Surrogate-model predictions

cubic PbF2(111) covered by W(111) [Pm-3n] by ML-estimated r²SCAN+rVV10 (remark: this method failed a lab check: work of separation) => work of separation 1.7 J/m2
Os(0001) coating on berlinite-type AlPO4(10−12) by ML-estimated r²SCAN+rVV10 (remark: this method failed a lab check: a work of adhesion's change between two substrates) => work of separation 1 J/m2
F-43m CdS(110) on F-43m ZnTe(100) by ML-estimated r²SCAN+rVV10 => work of separation 0.6 J/m2
tetragonal MoB(001) covered by tetragonal MnAl(001) by ML-estimated r²SCAN+rVV10 => work of separation 4.6 J/m2
orthorhombic BeAl2O4(010) covered by hexagonal ZrB2(10-11) by ML-estimated r²SCAN+rVV10 (remark: this method failed a lab check: work of separation) => work of separation 1.6 J/m2
rhombohedral Sr2NI(11-20) covered by hexagonal Mg(10-10) by ML-estimated r²SCAN+rVV10 (remark: this method failed a lab check: work of separation) => work of separation 0.7 J/m2
hexagonal Ti(0001) covered by tetragonal TaP(103) by ML-estimated r²SCAN+rVV10 => work of separation 4.3 J/m2
P4mm BaTiO3(110) on Pnma LaCrO3(001) by ML-estimated r²SCAN+rVV10 => work of separation 3.3 J/m2